Calculated results with some random noise added

At the approximate HSE06 level, Nb on W's site next to a vacancy of W in 2H-WS2 in P63/mmc (remark: Nb_W–v_W(-3) may not be converged) shows a binding energy (positive if they attract) (Nb_W(-1) + v_W(-2) → Nb_W–v_W(-3)) of -1.01 eV.

According to approximate HSE06, a divacancy (V2) (VGe–VGe) in alpha-Ge has a binding energy (positive if they attract) (v_Ge(-2) + v_Ge(-2) → v_Ge–v_Ge(-4)) of 1.25 eV.

According to approximate HSE06, As on Si's site next to B on Ge's site in zinc-blende SiGe in F-43m (an ordered alloy) has a binding energy (positive if they attract) (As_Si(+1) + B_Ge(-1) → As_Si–B_Ge(0)) of 0.23 eV.

At the approximate HSE06 level, sulfur at the oxygen position next to tungsten at the hafnium position (SO–WHf) in m-HfO2 (remark: some electrons of S_O–W_Hf(-3) may be the host's own; some electrons of W_Hf(-3) may be the host's own; a level of S_O–W_Hf may be missing) shows a binding energy (positive if they attract) (S_O(0) + W_Hf(-3) → S_O–W_Hf(-3)) of 1.37 eV.

At the approximate HSE06 level, lanthanum at the zirconium position next to lanthanum at the zirconium position (LaZr–LaZr) in m-ZrO2 shows a binding energy (positive if they attract) (La_Zr(-1) + La_Zr(-1) → La_Zr–La_Zr(-2)) of -0.34 eV.

At the approximate HSE06 level, silicon at the aluminum position next to the aluminum vacancy (SiAl–VAl) in zinc-blende AlAs (remark: Si_Al–v_Al can rearrange into a lower defect; v_Al can rearrange into a lower defect) shows a binding energy (positive if they attract) (Si_Al(+1) + v_Al(-2) → Si_Al–v_Al(-1)) of 0.47 eV.

At the approximate HSE06 level, calcium at the gallium position next to the nitrogen vacancy (CaGa–VN) in α-GaN shows a binding energy (positive if they attract) (Ca_Ga(0) + v_N(+1) → Ca_Ga–v_N(+1)) of 2.49 eV.

According to approximate HSE06, B on Al's site next to Ge on Al's site in wurtzite AlN in P63mc has a binding energy (positive if they attract) (B_Al(0) + Ge_Al(+1) → B_Al–Ge_Al(+1)) of -0.01 eV.

According to approximate HSE06, a substitutional boron atom next to a substitutional tin atom (BSi–SnSi) in Si-I has a binding energy (positive if they attract) (B_Si(-1) + Sn_Si(0) → B_Si–Sn_Si(-1)) of -0.03 eV.

According to approximate HSE06, aluminum at the silicon position next to nitrogen at the carbon position (AlSi–NC) in 4H-SiC has a binding energy (positive if they attract) (Al_Si(-1) + N_C(+1) → Al_Si–N_C(0)) of 0.88 eV.

According to approximate HSE06, carbon at the silicon position next to the lithium interstitial (C(Si)–Li(i)) in quartz (SiO2) in No. 154 (remark: C_Si–Li_i can rearrange into a lower defect) has a binding energy (positive if they attract) (between neutral defects) of 1.73 eV.

At the approximate HSE06 level, hafnium at the aluminum position next to the aluminum vacancy (HfAl–VAl) in θ-Al2O3 in No. 12 shows a binding energy (positive if they attract) (between neutral defects) of 4.98 eV.

According to approximate HSE06, sulfur at the oxygen position next to interstitial zinc (S(O)–Zn(i)) in wurtzite ZnO has a binding energy (positive if they attract) (S_O(0) + Zn_i(+2) → S_O–Zn_i(+2)) of 0.74 eV.

At the approximate HSE06 level, carbon at the nitrogen position next to magnesium at the boron position (CN–MgB) in h-BN in No. 194 shows a binding energy (positive if they attract) (C_N(0) + Mg_B(+1) → C_N–Mg_B(+1)) of 0.66 eV.

According to approximate HSE06, silicon at the gallium position next to zinc at the gallium position (SiGa–ZnGa) in cubic GaP has a binding energy (positive if they attract) (Si_Ga(+1) + Zn_Ga(-1) → Si_Ga–Zn_Ga(0)) of 0.58 eV.

According to approximate HSE06, zinc at the tin position next to the hydrogen interstitial (Zn(Sn)–H(i)) in rutile SnO2 in No. 136 has a binding energy (positive if they attract) (Fermi level at the conduction band's bottom) of 1.65 eV.

At the approximate HSE06 level, calcium at the lanthanum position next to nitrogen at the oxygen position (CaLa–NO) in rhombohedral LaAlO3 (remark: the host may rearrange around Ca_La–N_O(+1); the host may rearrange around N_O(+2)) shows a binding energy (positive if they attract) (Ca_La(-1) + N_O(+2) → Ca_La–N_O(+1)) of 0.81 eV.

According to approximate HSE06, zirconium at the yttrium position next to interstitial oxygen (Zr(Y)–O(i)) in cubic Y2O3 has a binding energy (positive if they attract) (Zr_Y(+1) + O_i(+1) → Zr_Y–O_i(+2)) of 0.01 eV.

At the approximate HSE06 level, Sn on Ga's site next to Sn on Ga's site in zinc-blende GaAs in F-43m shows a binding energy (positive if they attract) (Sn_Ga(+1) + Sn_Ga(+1) → Sn_Ga–Sn_Ga(+2)) of -0.22 eV.

At the approximate HSE06 level, aluminum at the gallium position next to magnesium at the gallium position (AlGa–MgGa) in β-Ga2O3 in No. 12 shows a binding energy (positive if they attract) (Al_Ga(0) + Mg_Ga(+1) → Al_Ga–Mg_Ga(+1)) of -0.2 eV.

At the approximate HSE06 level, aluminum at the germanium position next to yttrium at the germanium position (AlGe–YGe) in α-quartz GeO2 in No. 152 (remark: Al_Ge–Y_Ge can rearrange into a lower defect; Y_Ge can rearrange into a lower defect) shows a binding energy (positive if they attract) (Al_Ge(-1) + Y_Ge(-1) → Al_Ge–Y_Ge(-2)) of -0.96 eV.

According to approximate HSE06, F on O's site next to Ga on Hf's site in HfZrO4 in Pc (an ordered alloy) has a binding energy (positive if they attract) (F_O(+1) + Ga_Hf(-1) → F_O–Ga_Hf(0)) of 0.72 eV.